Estimated by a model fitted to DFT

- P63/mmc Co(0001) on Pnma TiSi(210): ML-estimated r²SCAN+rVV10 ideal work of separation 3.9 J m⁻²
- film of P6_3/mmc Cr2AlC(10-10) on P4/mmm CuAu(001): ML-estimated r²SCAN+rVV10 ideal work of separation 2.5 J m⁻²
- film of Pm-3n Nb3Sn(110) on Fm-3m CaTe(100): ML-estimated r²SCAN+rVV10 (remark: this method failed a lab check: work of separation) ideal work of separation 1.4 J m⁻²
- film of Pm-3m HoRh(110) on I-42d CuInS2(110): ML-estimated r²SCAN+rVV10 (remark: this method failed a lab check: work of separation) ideal work of separation 2 J m⁻²
- film of P6_3/mcm Zr5Al3C(10-11) on P6_3/mmc CaIn2P2(10-12): ML-estimated r²SCAN+rVV10 (remark: this method failed a lab check: work of separation) ideal work of separation 2.4 J m⁻²
- Bi(0001)/Li2CO3(001) (zabuyelite type) stack: ML-estimated r²SCAN+rVV10 (remark: this method failed a lab check: a work of adhesion's change between two substrates) ideal work of separation 0.3 J m⁻²
- P42/mnm V8N(100) on I4/mcm BaTe2(100): ML-estimated r²SCAN+rVV10 (remark: this method failed a lab check: work of separation) ideal work of separation 2.5 J m⁻²
- film of P-3m1 Ta2C(01-11) on Pnnm FeSe2(101): ML-estimated r²SCAN+rVV10 (remark: this method failed a lab check: work of separation) ideal work of separation 2.3 J m⁻²
- Cmcm CaAg(111) on Pnma TiB(001): ML-estimated r²SCAN+rVV10 ideal work of separation 2.2 J m⁻²
- film of Fm-3m HgF2(111) on Immm LiC(101): ML-estimated r²SCAN+rVV10 ideal work of separation 0.9 J m⁻²
- film of I4/mcm SrS2(001) on Fm-3m MnO(100): ML-estimated r²SCAN+rVV10 ideal work of separation 0.7 J m⁻²
- Sn(100)/Sc-terminated ScB2(11−21) (aluminium diboride type) stack: ML-estimated r²SCAN+rVV10 (remark: this method has passed no lab check, and failed one on pairs that react) ideal work of separation 1.7 J m⁻²
- film of R-3m Sb2Te3(0001) on Fm-3m Rb2PbCl6(111): ML-estimated r²SCAN+rVV10 ideal work of separation 0.3 J m⁻²
- Ba(110)/CeO2(111) (fluorite type) stack: ML-estimated r²SCAN+rVV10 (remark: this method failed a lab check: a work of adhesion's change between two substrates) ideal work of separation 2 J m⁻²
- film of Pm-3m TmMg(100) on I4/mmm TiAl3(101): ML-estimated r²SCAN+rVV10 ideal work of separation 2.8 J m⁻²
- film of I4/mmm In(110) on P6_3/mmc Zn(0001): ML-estimated r²SCAN+rVV10 ideal work of separation 1 J m⁻²
- P-3m1 SnS2(0001) on I4/mcm RbN3(100): ML-estimated r²SCAN+rVV10 ideal work of separation 0.3 J m⁻²
- Ni(111) on ThO2(110) (fluorite structure): ML-estimated r²SCAN+rVV10 (remark: this method failed a lab check: a work of adhesion's change between two substrates) ideal work of separation 1.3 J m⁻²
- film of Pnma Cr3C(011) on P4/nmm AcOCl(001): ML-estimated r²SCAN+rVV10 (remark: this method failed a lab check: work of separation) ideal work of separation 1.1 J m⁻²
- film of I-4 Ti3Ge(110) on P2/c ZnWO4(010): ML-estimated r²SCAN+rVV10 (remark: this method failed a lab check: work of separation) ideal work of separation 2.2 J m⁻²
- film of Fm-3m BaF2(110) on Cc Cu2SnS3(010): ML-estimated r²SCAN+rVV10 ideal work of separation 0.6 J m⁻²
- film of Fm-3m ZrB12(111) on Pmmn Ag3Sn(100): ML-estimated r²SCAN+rVV10 ideal work of separation 2.1 J m⁻²
- film of Cmc2_1 MoP2(010) on Pbcn MgNb2O6(110): ML-estimated r²SCAN+rVV10 (remark: this method failed a lab check: work of separation) ideal work of separation 0.5 J m⁻²
- Fm-3m NdSe(100) on R-3c CaCO3(10-14): ML-estimated r²SCAN+rVV10 (remark: this method failed a lab check: work of separation) ideal work of separation 0.7 J m⁻²
- R-3m PtCoO2(01-12) on P63/mmc Ti(0001): ML-estimated r²SCAN+rVV10 ideal work of separation 5.2 J m⁻²
- film of P6_3/mmc Be(0001) on Fm-3m AgCl(100): ML-estimated r²SCAN+rVV10 (remark: this method failed a lab check: work of separation) ideal work of separation 1.1 J m⁻²
- film of Pm-3m NbRh3(100) on P4_2/mnm IrO2(101): ML-estimated r²SCAN+rVV10 ideal work of separation 4.6 J m⁻²
- P-31m CaSb2O6(11-20) on Fd-3m Si(111): ML-estimated r²SCAN+rVV10 ideal work of separation 3.3 J m⁻²
- film of Fm-3m ScSe(100) on Ibam V6Si5(010): ML-estimated r²SCAN+rVV10 ideal work of separation 2 J m⁻²
- C2 Ni5Ge3(110) on P-3m1 ZrS2(0001): ML-estimated r²SCAN+rVV10 (remark: this method failed a lab check: work of separation) ideal work of separation 1 J m⁻²
- I41md NbAs(001) on P42/mnm MgSb2O6(001): ML-estimated r²SCAN+rVV10 (remark: this method failed a lab check: work of separation) ideal work of separation 5.4 J m⁻²
- film of I4/mcm Mo5Si3(100) on Fm-3m Al(111): ML-estimated r²SCAN+rVV10 ideal work of separation 3.8 J m⁻²